Surrogate-model predictions

Ba4Sb2O(001) covered by barium carbonate (101) by estimated r2SCAN+rVV10 -> work of interfacial separation 0.91 J m-2
Ti6Ge5(010) covered by NbAu2(11-20) by estimated r2SCAN+rVV10 -> work of interfacial separation 3.51 J m-2
barium hydride (001) covered by aluminum nitride (10-10) by estimated r2SCAN+rVV10 -> work of interfacial separation 1.28 J m-2
zinc(0001) covered by Zr3AlN(021) by estimated r2SCAN+rVV10 -> work of interfacial separation 2.72 J m-2
ditungsten boride (211) covered by Y2BiO2(101) by estimated r2SCAN+rVV10 -> work of interfacial separation 1.85 J m-2
tin monoxide (001) covered by zirconium molybdate (001) by estimated r2SCAN+rVV10 -> work of interfacial separation 0.38 J m-2
indium phosphide (100) covered by Cu2HgSiTe4(001) by estimated r2SCAN+rVV10 -> work of interfacial separation 1.36 J m-2
aluminum arsenide (110) covered by lithium bromide (110) by estimated r2SCAN+rVV10 -> work of interfacial separation 0.79 J m-2
SrIn2P2(0001) covered by Ti2AlC(0001) by estimated r2SCAN+rVV10 (remark: this method failed a lab check: work of separation) -> work of interfacial separation 2.84 J m-2
Rb2CaH4(001) covered by silver(100) by estimated r2SCAN+rVV10 (remark: this method failed a lab check: work of separation) -> work of interfacial separation 0.47 J m-2
ditungsten boride (001) covered by MnIr(112) by estimated r2SCAN+rVV10 -> work of interfacial separation 5.14 J m-2
Fm-3m NdTe(100) on Pnma CaSc2O4(001) by estimated r2SCAN+rVV10 (remark: this method failed a lab check: work of separation) -> work of interfacial separation 0.96 J m-2